According to ML-r2SCAN meta-GGA, orthorhombic lanthanum bismuth vanadium oxide LaBi3V4O16 in #21 has a shear modulus of 37.8 GPa. According to ML-r2SCAN+rVV10, TlLiTc2O8 in C2/m has a mean electron effective mass of 3.0 m_e. According to ML-r2SCAN meta-GGA, a neutral ruthenium vacancy defect in tetragonal V-Co-Ru compound VCoRu2 in #123 (Ru-rich) has a formation energy of 2.19 eV. According to ML-r2SCAN and r2SCAN+rVV10, triclinic Y3InGaCuHg2Te10 in #2 has a static dielectric constant of 16.6. At the ML-r2SCAN+rVV10 level, a film of corundum-type Cr2O3(10-11) on cubic SrTiO3(100) (remark: this method failed a lab check) shows a work of separation of 2.17 J/m². At the ML-HSE06 hybrid DFT level, an aluminum substitutional on zinc in tetragonal barium zinc nitride Ba2ZnN2 in #139 (remark: further charges may be stable) shows a transition level above valence band (+1/0) of 0.97 eV. At the ML-r2SCAN meta-GGA level, rhombohedral Ca-Ni-Au compound Ca3Ni7Au2 in #166 shows a predicted band gap of 0.00 eV. At the ML-r2SCAN with HSE06 band edges level, a hydrogen interstitial defect in rhombohedral gallium aluminum oxide GaAlO3 in #155 (growth conditions giving the lowest defect formation energy) (remark: further charges may be stable) shows a formation energy with Fermi level in mid gap of 1.24 eV. According to ML-r2SCAN meta-GGA, tetragonal Mg-Pd-Ag compound MgPd12Ag3 in #123 has a bulk modulus of 158 GPa. At the ML-r2SCAN+rVV10 level, Pnma Ca2GeO4(100) on I4/mmm Ba2HfS4(110) (remark: this method failed a lab check) shows a work of separation of 0.76 J/m². According to ML-r2SCAN+rVV10, a film of rhombohedral RbDyS2(11-20) on hexagonal MoS2(0001) (remark: this method failed a lab check) has a work of separation of 0.30 J/m². At the ML-r2SCAN+rVV10 with HSE06 band edges level, monolayer PdSe2 on Au(111) (remark: this method failed a lab check) shows an electron barrier of 0.87 eV.